# Properties predicted by machine learning for possibly hypothetical materials

| Formula | Space group | Functional | Remark | Predicted E_gap [eV] |
|---|---|---|---|---|
| CH8BeF4LiNO | P21/c | ML-HSE06 | - | 8.86 |
| B10H18CoSe2O8 | #14 | ML-HSE06 | - | 3.72 |
| LiFe6AgC8O24 | R32 | ML-HSE06 | - | 2.38 |
| Sc15PN16 | C2/m | ML-HSE06+D3 | - | 0.70 |
| Nd3Te2S8I | #15 | ML-HSE06 | 4f levels left out | 2.52 |
| Ca4LaY3Se8 | #166 | ML-HSE06 | - | 0.00 |
| K4Sc3CeTe8 | R-3m | ML-HSE06 | - | 1.90 |
| Ba2Ca2P2Se | #139 | ML-HSE06 | - | 1.17 |
| C18H12 | #14 | ML-HSE06 | - | 3.00 |
| gamma0-lithium zinc silicate | - | ML-HSE06 | - | 5.79 |
| Ge2KCl | Cmcm | ML-HSE06 | - | 0.43 |
| CsTl2AgI4 | #63 | ML-HSE06 | - | 3.08 |
| Ag2HgGeTe4 | #19 | ML-HSEsol | - | 0.63 |
| LiZn2Ag4Cl9 | #143 | ML-HSE06 | - | 3.75 |
| KY2TlC4N6 | #128 | ML-HSE06 | - | 3.51 |
| Cs2AgLaBr6 | Fm-3m | ML-HSE06 | - | 4.73 |
| Sr2Li3Ag3Rh3F19 | #15 | ML-HSE06 | - | 3.52 |
| AcGaO3 | #91 | ML-PBE0 | - | 5.54 |
| C9H16BNO | #9 | ML-HSE06 | - | 5.14 |
| Mg2ZnP2 | #11 | ML-HSE06 | - | 1.57 |
| MgSb4Se7 | #12 | ML-G0W0 with spin-orbit coupling | - | 0.68 |
| PbZrO3 (lead zirconium oxide) | #99 | ML-G0W0 with spin-orbit coupling | - | 3.43 |
| Nb4CdF22 | P-1 | ML-HSE06 | - | 6.89 |
| Se5S | #13 | ML-HSE06 | - | 1.60 |